Machine-learning estimates, not calculations

- rubidium hexachlorostannate (100)/calcium pyrotantalate (100) stack: ML-r²SCAN+rVV10 work of separation W_sep 0.72 J m-2
- cerium(111)–TiAl-terminated Ti3AlN(111) interface: ML-r²SCAN+rVV10 (remark: this method has passed no lab check, and failed one on pairs that react) work of separation W_sep 2.85 J m-2
- YRh2(111)/calcium hydride bromide (001) stack: ML-r²SCAN+rVV10 (remark: this method failed a lab check: work of separation) work of separation W_sep 0.67 J m-2
- ferroelectric orthorhombic zirconia(210)/hafnium oxide (011) (Pbca) stack: ML-r²SCAN+rVV10 work of separation W_sep 3.54 J m-2
- R-3m KPrO2(0001) on Pmn21 Cu3PSe4(010): ML-r²SCAN+rVV10 work of separation W_sep 0.46 J m-2
- titanium(0001)–anatase-type titanium dioxide (101) interface: ML-r²SCAN+rVV10 (remark: this method failed a lab check: a work of adhesion's change between two substrates) work of separation W_sep 3.26 J m-2
- hafnium dodecaboride (110)/nickel monosilicide (111) stack: ML-r²SCAN+rVV10 work of separation W_sep 3.93 J m-2
- CuAu(110)/LuIr2(111) stack: ML-r²SCAN+rVV10 work of separation W_sep 3.35 J m-2
- Pm-3m NiAl(110) on I4/mmm Pr2O2Te(101): ML-r²SCAN+rVV10 (remark: this method failed a lab check: work of separation) work of separation W_sep 0.86 J m-2
- ditungsten carbide (010)/palladium tetrafluoride (010) stack: ML-r²SCAN+rVV10 (remark: this method failed a lab check: work of separation) work of separation W_sep 5.64 J m-2
- hexagonal niobium nitride (10-11)/scandium monosilicide (001) stack: ML-r²SCAN+rVV10 work of separation W_sep 2.52 J m-2
- Ni3Sn4(100)/barium trisulfide (001) stack: ML-r²SCAN+rVV10 (remark: this method failed a lab check: work of separation) work of separation W_sep 1.51 J m-2
- P6/mmm TiB2(0001) on Fm-3m Ir(111): ML-r²SCAN+rVV10 work of separation W_sep 6.64 J m-2
- lanthanum monoselenide (100)/manganese telluride (0001) stack: ML-r²SCAN+rVV10 (remark: this method failed a lab check: work of separation) work of separation W_sep 0.76 J m-2
- AlInP2(100) [zincblende (110)]/lanthanum chromite (001) stack: ML-r²SCAN+rVV10 work of separation W_sep 2.1 J m-2
- lanthanum rhodate (001)/Si3Ge(112) [diamond structure (110)] stack: ML-r²SCAN+rVV10 work of separation W_sep 3.37 J m-2